Machine-learning estimates for materials that may not exist (not simulated directly)

amorphous Ge22Sb20Se36Te22 by ML-r²SCAN+rVV10 (remark: a learned potential made the glass) → mass density ρ<sub>m</sub> 5.16 g/cm3
amorphous silicon aluminum oxynitride (Si<sub>0.58</sub>Al<sub>0.42</sub>O<sub>1.51</sub>N<sub>0.187</sub>) by ML-r²SCAN+rVV10 (remark: a learned potential made the glass) → mass density ρ<sub>m</sub> 2.64 g/cm3
amorphous Sn<sub>0.71</sub>Hf<sub>0.16</sub>Ga<sub>0.13</sub>O<sub>1.94</sub> by ML-r²SCAN+rVV10 (remark: a learned potential made the glass) → mass density ρ<sub>m</sub> 6.91 g/cm3
amorphous Al<sub>0.51</sub>Si<sub>0.26</sub>Mg<sub>0.23</sub>O<sub>1.52</sub> by ML-r²SCAN+rVV10 (remark: a learned potential made the glass) → mass density ρ<sub>m</sub> 2.88 g/cm3
amorphous Si69Mg21Hf10 oxynitride with 35% N by ML-r²SCAN+rVV10 (remark: a learned potential made the glass) → mass density ρ<sub>m</sub> 3.55 g/cm3
amorphous Al<sub>0.76</sub>La<sub>0.21</sub>Ca<sub>0.03</sub>O<sub>1.49</sub> by ML-r²SCAN+rVV10 (remark: a learned potential made the glass) → mass density ρ<sub>m</sub> 3.98 g/cm3
amorphous Ni<sub>0.75</sub>Ta<sub>0.2</sub>W<sub>0.05</sub> by ML-DFT (r2SCAN) (remark: a learned potential made the glass) → mass density ρ<sub>m</sub> 12.18 g/cm3
amorphous hafnium silicon magnesium aluminum oxynitride (Hf<sub>0.61</sub>Si<sub>0.23</sub>Mg<sub>0.1</sub>Al<sub>0.06</sub>O<sub>1.337</sub>N<sub>0.355</sub>) by ML-r²SCAN+rVV10 (remark: a learned potential made the glass) → mass density ρ<sub>m</sub> 7.33 g/cm3
amorphous Si69P21B10 oxide by ML-r²SCAN+rVV10 (remark: a learned potential made the glass) → mass density ρ<sub>m</sub> 2.26 g/cm3
amorphous Zn<sub>0.73</sub>Sn<sub>0.19</sub>Ga<sub>0.08</sub>O<sub>1.23</sub> by ML-r²SCAN+rVV10 (remark: a learned potential made the glass) → mass density ρ<sub>m</sub> 5.86 g/cm3
amorphous Y<sub>0.53</sub>W<sub>0.42</sub>Al<sub>0.05</sub>O<sub>2.13</sub> by ML-r²SCAN+rVV10 (remark: a learned potential made the glass) → mass density ρ<sub>m</sub> 5.86 g/cm3
amorphous Zr<sub>0.69</sub>Sr<sub>0.19</sub>K<sub>0.12</sub>O<sub>1.63</sub> by ML-r²SCAN+rVV10 (remark: a learned potential made the glass) → mass density ρ<sub>m</sub> 4.94 g/cm3